Rough figures, taken from calculations and perturbed at random

We ran approximate HSE06 on a complex of the F_O substitutional defect and the Ca_Hf substitutional defect at nearest-neighbour separation in monoclinic HfO2 (space group P21/c) (remark: the host may rearrange around Ca_Hf–F_O(+1); the host may rearrange around Ca_Hf(0)) and found that its fixed-charge binding energy (q = +1) is 0.11 eV.